Machine-learning estimates, not calculations

[estimated r²SCAN+rVV10] I-42d MgSiAs2(101) on I-42m Cu2CdSiTe4(001): work of separation = 0.84 J/m²
[estimated r²SCAN+rVV10] Pm-3m MgPd(111) on Pm-3m TbZn(110): work of separation = 2.62 J/m²
[estimated r²SCAN+rVV10] NbSb2(10-1) on a FeNi(100) substrate: work of separation = 2.39 J/m²
[estimated r²SCAN+rVV10] WO3(001) on a NdSF(001) substrate: work of separation = 0.62 J/m²
[estimated r²SCAN+rVV10] hexagonal Co(0001) on a Ba3As2O8(0001) substrate (remark: this method failed a lab check: work of separation): work of separation = 0.44 J/m²
[estimated r²SCAN+rVV10] Ti3AlN(110) on a Pb(100) substrate: work of separation = 2.52 J/m²
[estimated r²SCAN+rVV10] Ce(111) coating on B-terminated TiB2(0001) (remark: this method has passed no lab check, and failed one on pairs that react): work of separation = 4.98 J/m²
[estimated r²SCAN+rVV10] PrMg(110) on a LaOF(100) substrate (remark: this method failed a lab check: work of separation): work of separation = 1.27 J/m²
[estimated r²SCAN+rVV10] Cu3Sn(001) on a trigonal La2O3(0001) substrate (remark: this method failed a lab check: work of separation): work of separation = 0.61 J/m²
[estimated r²SCAN+rVV10] WN(0001) on a Bi2Te3(0001) substrate (remark: this method failed a lab check: work of separation): work of separation = 1.43 J/m²
[estimated r²SCAN+rVV10] PdGa(110) on a GaAs(110) substrate (remark: this method failed a lab check: work of separation): work of separation = 1.46 J/m²
[estimated r²SCAN+rVV10] Fm-3m YB12(100) on Cmcm HfGe2(010): work of separation = 3.39 J/m²
[estimated r²SCAN+rVV10] V3Si(110) on a NbAu2(10-11) substrate: work of separation = 4.19 J/m²
[estimated r²SCAN+rVV10] Sb2Te(0001) on a Ca2Pt3O8(0001) substrate (remark: this method failed a lab check: work of separation): work of separation = 0.43 J/m²
[estimated r²SCAN+rVV10] V8N(110) on an AlGaAs2(100) [zincblende (110)] substrate (remark: this method failed a lab check: work of separation): work of separation = 2.7 J/m²
[estimated r²SCAN+rVV10] Nb5B6(010) on a WP2(010) substrate: work of separation = 3.84 J/m²
[estimated r²SCAN+rVV10] Ga2Te5(100) on a Na2O(111) substrate: work of separation = 0.31 J/m²
[estimated r²SCAN+rVV10] LuRh2(110) on a FePt(001) substrate: work of separation = 4.18 J/m²
[estimated r²SCAN+rVV10] CaZn2P2(10-11) on a ZnSiN2(100) substrate: work of separation = 1.21 J/m²
[estimated r²SCAN+rVV10] P63/mmc Pt2Si3(0001) on P-62m Pd2Si(0001): work of separation = 3.1 J/m²
[estimated r²SCAN+rVV10] SrMg2Sb2(0001) on an orthorhombic SrZrO3(010) substrate: work of separation = 1.3 J/m²
[estimated r²SCAN+rVV10] Co2Si(100) on a TaVO5(100) substrate (remark: this method failed a lab check: work of separation): work of separation = 1.35 J/m²
[estimated r²SCAN+rVV10] CdAs2(100) on a CaGa2As2(10-14) substrate: work of separation = 0.81 J/m²
[estimated r²SCAN+rVV10] Pmmn CuTe(001) on P4/mmm CoPt(001): work of separation = 1.53 J/m²
[estimated r²SCAN+rVV10] Pmmn Cu3Al(021) on P4/mmm TiAl(110): work of separation = 3.24 J/m²
[estimated r²SCAN+rVV10] IrGe(101) on a BiF3(010) substrate (remark: this method failed a lab check: work of separation): work of separation = 0.38 J/m²
[estimated r²SCAN+rVV10] Ag(100) on an YGa2(11-20) substrate: work of separation = 2.06 J/m²
[estimated r²SCAN+rVV10] Sb2S3(100) on a TmOI(001) substrate: work of separation = 0.18 J/m²
[estimated r²SCAN+rVV10] Zr3Te(110) on a SrRuO3(010) substrate: work of separation = 5.64 J/m²
[estimated r²SCAN+rVV10] ThN(100) on a LaGa2(0001) substrate: work of separation = 2.06 J/m²
[estimated r²SCAN+rVV10] MnBi(10-10) on a LiAlSi(110) substrate (remark: this method failed a lab check: work of separation): work of separation = 1.38 J/m²
[estimated r²SCAN+rVV10] YH2(110) on a ZnSe2(110) substrate (remark: this method failed a lab check: work of separation): work of separation = 2.71 J/m²